Estimates, from a fitted model

compound | ML-estimated atomic volume [Å³]
Al2HfNi: 15.42
Nd2O7SrW: 14.01
Bi7Ca4Ir8: 22.2
Zn0.05Cd0.95Ga2TeSe3: 26.9
Cl4Cs2Cu7O14Se4: 17.23
P10AsNF4: 19.01
AgNaS: 20.1
BaCuFe2O5: 12.99